# Surrogate-model predictions for possibly hypothetical materials

GaCu₃O₂(SeO₃)₂I (Pmmn) by ML-r²SCAN+rVV10 -> bulk over shear modulus 2.40
AlCdGaSe₂O₂ (P1) by ML-r2SCAN meta-GGA -> bulk over shear modulus 2.33